1. Ir (P63/mmc, no. 194), Hf in dilute solid solution: ML-DFT (r2SCAN) heat of solution with respect to the pure elemental solute -2.53 eV
2. HfO5Te (C2/c, no. 15): ML-DFT (r2SCAN) ε(0) 16.0
3. Mg3Rh2Sn3 (Cmcm, no. 63): ML-DFT (r2SCAN) ΔE_f -0.41 eV per atom
4. BaGeN2(11-1) surface (P-1, no. 2): ML-DFT (r2SCAN) surface formation energy 0.73 J/m^2